Surrogate-model predictions for real and hypothetical materials (not first-principles results)

According to ML-r2SCAN+rVV10, CsSc3Sb2O10 (Pnnm) has a hole mass of 5 m_e.

According to ML-r2SCAN+rVV10, RbKH2Cl4 (I422) has a hole mass of 2.9 m_e.

At the ML-r2SCAN+rVV10 level, NaGdSe₂ (R3̄m, no. 166) shows a hole mass of 0.9 m_e.

At the ML-r2SCAN+U level, NaAgTeCl₆ (C2, no. 5) shows a hole mass of 4 m_e.

According to ML-r2SCAN+rVV10, C₄H₅N₉Zn (P2₁/c, no. 14) has a hole mass of 9 m_e.

At the ML-r2SCAN level, SrMgPF (P4/nmm) shows a hole mass of 0.9 m_e.

According to ML-r2SCAN+rVV10, Th₃TeCl₇ (P3m1, no. 156) has a hole mass of 5 m_e.

According to ML-r2SCAN+U, LaTaUO₆ (P4₂nm, no. 102) has a hole mass of 22 m_e.

According to ML-r2SCAN+rVV10, La₃ScSe₆ (Pnnm, no. 58) has a hole mass of 0.6 m_e.

At the ML-r2SCAN+rVV10 level, Rb2CeV3Br3Cl9 (C2/m) shows a hole mass of 43 m_e.

At the ML-r2SCAN level, MgZr2F10 (C2/c) shows a hole mass of 20 m_e.

According to ML-r2SCAN+rVV10, Bi₂GeS₄ (C2/m, no. 12) has a hole mass of 0.5 m_e.

According to ML-r2SCAN+rVV10, AcThH₄Cl₂F₂ (C2/m, no. 12) has a hole mass of 2.9 m_e.

According to ML-r2SCAN+rVV10, Sr₆SiGe₂Te₁₂ (Pnma, no. 62) has a hole mass of 0.8 m_e.

According to ML-r2SCAN, SrGeN₂ (C2/c, no. 15) has a hole mass of 2.3 m_e.

At the ML-r2SCAN level, HfCeSi₂O₈ (I4̄m2, no. 119) shows a hole mass of 2.5 m_e.

At the ML-r2SCAN level, Cs₄Te₂RuOF₁₅ (P1̄, no. 2) shows a hole mass of 48 m_e.

According to ML-r2SCAN+rVV10, Sr₂Hf₂TlAuSe₆ (P1, no. 1) has a hole mass of 0.6 m_e.

According to ML-r2SCAN+rVV10, RbK2Ag3Bi2 (R-3m) has a hole mass of 0.6 m_e.

At the ML-r2SCAN+rVV10 level, KSmGeSe4 (P21) shows a hole mass of 0.8 m_e.

At the ML-r2SCAN+rVV10 level, Cs₂LiYBr₆ (Fm3̄m, no. 225) shows a hole mass of 1.5 m_e.

At the ML-r2SCAN+U level, Fe₂Hg₃Ge₃S₈O₄ (Ia3̄d, no. 230) shows a hole mass of 2.6 m_e.

At the ML-r2SCAN+rVV10 level, Na₂RbCd₂Cl₇ (I4/mmm, no. 139) shows a hole mass of 1.9 m_e.

At the ML-r2SCAN+rVV10 level, AlNSCl₃ (P2₁/c, no. 14) shows a hole mass of 10 m_e.